Zr2VO5 (C2/c), (132) surface, from the bulk band edges / ML-HSE / VBM depth below vacuum 4.34 eV
germanium (Ge) (Fd-3m, cubic), substitutional As / ML-DD-RSH-CAM (remark: further charges may be stable) / (+/0) charge transition level above the VBM 0.95 eV